{"formula": "stack with a mixed oxide of beryllium (50%) and cesium (50%) between amorphous SiO2 and amorphous HfO2", "xc": "ML-r²SCAN", "remark": "a learned potential made the glass; this method failed a lab check; the HfO2 is largely crystalline", "gate threshold voltage shift [V]": -1.285}
{"formula": "stack with a mixed oxide of tungsten (75%) and sodium (25%) between amorphous SiO2 and amorphous HfO2", "xc": "ML-r²SCAN", "remark": "a learned potential made the glass; this method failed a lab check; the HfO2 is largely crystalline", "gate threshold voltage shift [V]": -0.670}
{"formula": "stack with a mixed oxide of cerium (50%) and scandium (50%) between amorphous SiO2 and amorphous HfO2", "xc": "ML-r²SCAN", "remark": "a learned potential made the glass; this method failed a lab check; the HfO2 is largely crystalline", "gate threshold voltage shift [V]": -0.382}
{"formula": "(Mg,Li)Ox-inserted amorphous SiO2/HfO2 at a cation dose of 3.6×10¹⁴ cm⁻² (50% Mg, 50% Li)", "xc": "ML-r²SCAN", "remark": "a learned potential made the glass; this method failed a lab check; the HfO2 is largely crystalline", "gate threshold voltage shift [V]": -0.648}
{"formula": "a-SiO2/RbO_x/a-HfO2", "xc": "ML-r²SCAN", "remark": "a learned potential made the glass; this method failed a lab check; the HfO2 is largely crystalline", "gate threshold voltage shift [V]": -2.192}
{"formula": "stack with a mixed oxide of scandium (50%) and vanadium (50%) between amorphous SiO2 and amorphous HfO2", "xc": "ML-r²SCAN", "remark": "a learned potential made the glass; this method failed a lab check; the HfO2 is largely crystalline", "gate threshold voltage shift [V]": -0.157}
{"formula": "amorphous SiO2/HfO2 with an oxide layer of 75% Ta and 25% Sc", "xc": "ML-r²SCAN", "remark": "a learned potential made the glass; this method failed a lab check; the HfO2 is largely crystalline", "gate threshold voltage shift [V]": -0.119}
{"formula": "stack with a mixed oxide of beryllium (50%) and polonium (50%) between amorphous SiO2 and amorphous HfO2", "xc": "ML-r²SCAN", "remark": "a learned potential made the glass; this method failed a lab check; the HfO2 is largely crystalline", "gate threshold voltage shift [V]": -0.630}
{"formula": "stack with a mixed oxide of praseodymium (75%) and strontium (25%) between amorphous SiO2 and amorphous HfO2", "xc": "ML-r²SCAN", "remark": "a learned potential made the glass; this method failed a lab check; the HfO2 is largely crystalline", "gate threshold voltage shift [V]": -0.798}
{"formula": "stack with a mixed oxide of lutetium (75%) and bismuth (25%) between amorphous SiO2 and amorphous HfO2", "xc": "ML-r²SCAN", "remark": "a learned potential made the glass; this method failed a lab check; the HfO2 is largely crystalline", "gate threshold voltage shift [V]": -0.414}
{"formula": "stack with a mixed oxide of gallium (50%) and calcium (50%) between amorphous SiO2 and amorphous HfO2", "xc": "ML-r²SCAN", "remark": "a learned potential made the glass; this method failed a lab check; the HfO2 is largely crystalline", "gate threshold voltage shift [V]": -0.451}
{"formula": "stack with a mixed oxide of holmium (75%) and dysprosium (25%) between amorphous SiO2 and amorphous HfO2", "xc": "ML-r²SCAN", "remark": "a learned potential made the glass; this method failed a lab check; the HfO2 is largely crystalline", "gate threshold voltage shift [V]": -0.352}
{"formula": "stack with a mixed oxide of phosphorus (50%) and scandium (50%) between amorphous SiO2 and amorphous HfO2", "xc": "ML-r²SCAN", "remark": "a learned potential made the glass; this method failed a lab check; the HfO2 is largely crystalline", "gate threshold voltage shift [V]": -0.279}
{"formula": "stack with a mixed oxide of tantalum (75%) and lanthanum (25%) between amorphous SiO2 and amorphous HfO2", "xc": "ML-r²SCAN", "remark": "a learned potential made the glass; this method failed a lab check; the HfO2 is largely crystalline", "gate threshold voltage shift [V]": -0.264}
{"formula": "amorphous SiO2/HfO2 with an oxide layer of 75% Mg and 25% Ta", "xc": "ML-r²SCAN", "remark": "a learned potential made the glass; this method failed a lab check; the HfO2 is largely crystalline", "gate threshold voltage shift [V]": -0.256}
{"formula": "stack with a mixed oxide of tungsten (75%) and boron (25%) between amorphous SiO2 and amorphous HfO2", "xc": "ML-r²SCAN", "remark": "a learned potential made the glass; this method failed a lab check; the HfO2 is largely crystalline", "gate threshold voltage shift [V]": -0.209}
{"formula": "amorphous SiO2/HfO2 with an oxide layer of 75% Th and 25% C", "xc": "ML-r²SCAN", "remark": "a learned potential made the glass; this method failed a lab check; the HfO2 is largely crystalline", "gate threshold voltage shift [V]": -0.451}
{"formula": "stack with a mixed oxide of cesium (75%) and technetium (25%) between amorphous SiO2 and amorphous HfO2", "xc": "ML-r²SCAN", "remark": "a learned potential made the glass; this method failed a lab check; the HfO2 is largely crystalline", "gate threshold voltage shift [V]": -1.576}
{"formula": "stack with a mixed oxide of europium (50%) and polonium (50%) between amorphous SiO2 and amorphous HfO2", "xc": "ML-r²SCAN", "remark": "a learned potential made the glass; this method failed a lab check; the HfO2 is largely crystalline", "gate threshold voltage shift [V]": -0.781}
{"formula": "stack with a mixed oxide of barium (75%) and germanium (25%) between amorphous SiO2 and amorphous HfO2", "xc": "ML-r²SCAN", "remark": "a learned potential made the glass; this method failed a lab check; the HfO2 is largely crystalline", "gate threshold voltage shift [V]": -1.127}
{"formula": "stack with a mixed oxide of lanthanum (50%) and thulium (50%) between amorphous SiO2 and amorphous HfO2", "xc": "ML-r²SCAN", "remark": "a learned potential made the glass; this method failed a lab check; the HfO2 is largely crystalline", "gate threshold voltage shift [V]": -0.456}
{"formula": "amorphous SiO2/HfO2 stack with a layer of vanadium oxide at a cation areal density of 10.9×10¹⁴ cm⁻²", "xc": "ML-r²SCAN", "remark": "a learned potential made the glass; this method failed a lab check; the HfO2 is largely crystalline", "gate threshold voltage shift [V]": -0.233}
{"formula": "stack with a mixed oxide of protactinium (75%) and strontium (25%) between amorphous SiO2 and amorphous HfO2", "xc": "ML-r²SCAN", "remark": "a learned potential made the glass; this method failed a lab check; the HfO2 is largely crystalline", "gate threshold voltage shift [V]": -0.366}
{"formula": "stack with a mixed oxide of technetium (50%) and zirconium (50%) between amorphous SiO2 and amorphous HfO2", "xc": "ML-r²SCAN", "remark": "a learned potential made the glass; this method failed a lab check; the HfO2 is largely crystalline", "gate threshold voltage shift [V]": -0.204}